# Approximate values from a learned model for materials that may not exist

Within ML-DFT-r2SCAN, Ba2AuCoO4 (P21/c) (at 300 K) is found to have an isotopically pure lattice thermal conductivity of 1.49 W/(m K).
MgZrRhAl (F-43m) (at 300 K) was studied in ML-DFT-r2SCAN, where its isotopically pure lattice thermal conductivity equals 8.8 W/(m K).
Within ML-DFT-r2SCAN, Eu3P6O6N8 (P-1) (at 300 K) is found to have an isotopically pure lattice thermal conductivity of 1.93 W/(m K).
Within ML-r²SCAN+rVV10, InGdBa3S6 (R-3c) is found to have a mean lattice thermal conductivity with one isotope of each element at 300 K by the Boltzmann equation in r2SCAN of 2.04 W/(m K).
Cd2CaS3 (Imm2) was studied in ML-r²SCAN+rVV10, where its mean lattice thermal conductivity with one isotope of each element at 300 K by the Boltzmann equation in r2SCAN equals 4.1 W/(m K).
Within ML-DFT-r2SCAN, Tl3AsO4 (P6_3) (evaluated at temperature T = 300 K) is found to have an isotopically pure lattice thermal conductivity of 0.55 W/(m K).
Within ML-DFT-r2SCAN, Ag4V2Li2SeS7 (P2_1) (evaluated at temperature T = 300 K) is found to have an isotopically pure lattice thermal conductivity of 0.56 W/(m K).
IrPo7O16 (P-1) was studied in ML-DFT-r2SCAN, where its mean lattice thermal conductivity with one isotope of each element at 300 K by the Boltzmann equation in r2SCAN equals 1.67 W/(m K).
B5As3Te3 (Pmm2) (evaluated at temperature T = 300 K) was studied in ML-r²SCAN+rVV10, where its isotopically pure lattice thermal conductivity equals 68 W/(m K).
Within ML-DFT-r2SCAN, PbRbIO6 (P6_322) (evaluated at temperature T = 300 K) is found to have an isotopically pure lattice thermal conductivity of 2.78 W/(m K).
Within ML-r²SCAN+rVV10, dashkovaite (C2H6MgO6) is found to have a mean lattice thermal conductivity with one isotope of each element at 300 K by the Boltzmann equation in r2SCAN of 2.38 W/(m K).
Within ML-r²SCAN+rVV10, AlMnY3Te7 (P1) (evaluated at temperature T = 300 K) is found to have an isotopically pure lattice thermal conductivity of 0.89 W/(m K).